Surrogate-model predictions for materials that may not exist

According to ML-r²SCAN with hybrid band edges, a-SiO1.45N0.36/Si (remark: a learned potential made the glass; this method failed a lab check) has an electron barrier of 2.7 eV.